A fitted model's guesses for possibly hypothetical materials (not first-principles results):

orthorhombic Ti₃ScC₄ [Cmmm], (100) surface plane | ML-r2SCAN | work function φ: 4.65 eV
trigonal ordered Sr₀.₅Ca₀.₅CuGa [P3̄m1], neutral Ga vacancy (V_Ga), gallium chemical potential at its upper limit | ML-r2SCAN | E_f: 1.37 eV
tetragonal yttrium vanadate [I4₁/a], (001) surface plane | ML-r2SCAN | valence band maximum below the vacuum level: 7.53 eV
amorphous In60Mg23W9Ga8 oxide | ML-r2SCAN with HSE06's shift (remark: a learned potential made the glass; this method failed a lab check) | predicted optical gap E_opt from Tauc extrapolation: 3.07 eV
Ra2H19N3O14 [Pm] | ML-r2SCAN+rVV10 | predicted band gap E_g: 3.82 eV
BiS2 [C2/m], Tm on Bi's site | an ML model of the study of a defect (r2SCAN+rVV10, against HSE06's band edges) (remark: further charges may be stable) | defect formation energy at mid-gap under the most favorable growth conditions: 0.52 eV
trigonal Bi₃NbTa₂O₁₂ [P3̄] | ML-r2SCAN | isotope-pure κ_ph at T = 300 K, averaged over directions (BTE, r2SCAN): 1.64 W/(m K)
TaPd3 on AlGaAs2(001) | ML-r2SCAN | interfacial energy: 0.63 J/m^2
a-SiO₂/a-HfO₂ interface with Ti–La oxide interlayer (cation ratio 75:25) | ML-r2SCAN (remark: a learned potential made the glass; this method failed a lab check; the HfO2 is largely crystalline) | threshold voltage shift: -0.219 V
amorphous Ta33Al31Ti28Si8 oxide | ML-r2SCAN (remark: a learned potential made the glass) | static relative permittivity ε_r: 14.8
orthorhombic ordered Cs₀.₇₅K₀.₂₅Cl [Cmmm] | ML-r2SCAN+rVV10 | ΔE_f: -2.28 eV/atom
Ag2Cd2GeSiTe6 [P21] | ML-r2SCAN | ΔE_f: -0.23 eV/atom
a-Ga₈Ag₄Si₂₂S₆₆ (at.%) | ML-r2SCAN+rVV10 (remark: a learned potential made the glass) | ΔE_f: -0.52 eV/atom
monoclinic SnPbCs₂ [C2/c], (010) surface plane | ML-r2SCAN+rVV10 | valence band maximum below the vacuum level: 2.22 eV
tetragonal InPd₂La₅ [I4/mcm] | ML-r2SCAN | plasma frequency ω_p: 2.10 eV
orthorhombic digallium trisulfide [Imm2], neutral Ga vacancy (V_Ga), gallium chemical potential at its upper limit | ML-r2SCAN | E_f: 3.62 eV
Ba2HgO2Br2 [C2/m], O and Ba on each other's sites, charge: 0 | ML-r2SCAN | swap energy ΔE_swap for two nearby atoms: 7.16 eV
tetragonal Ti₃GaLa [I4mm] | ML-r2SCAN, from the Fermi surface | mean plasma frequency: 2.21 eV
a-Al₀.₆B₀.₂₁Si₀.₁₉O₁.₂₄N₀.₂₄ | ML-r2SCAN+rVV10 (remark: a learned potential made the glass) | ΔE_f: -2.68 eV/atom
I4/mmm Sr4As2O(001) on I-42m Cu2ZnGeSe4(001) | ML-r2SCAN+rVV10 (remark: this method failed a lab check) | work of interfacial separation: 1.03 J/m^2
hexagonal AuRhRu [P6̄m2], (101̄2) surface plane | ML-PBEsol | work function φ: 5.07 eV
Ti8CN7 [Fm-3m], neutral N vacancy, N-rich | ML-r2SCAN | E_f: 3.00 eV
monoclinic HgMn₂Cs₃F₉ [Pm] | ML-r2SCAN | hole effective mass: 9.4 mₑ
Zn (0001) on Li₂CO₃ (001) (zabuyelite type) | ML-r2SCAN+rVV10 (remark: this method failed a lab check) | work of separation (WoS): 0.34 J/m^2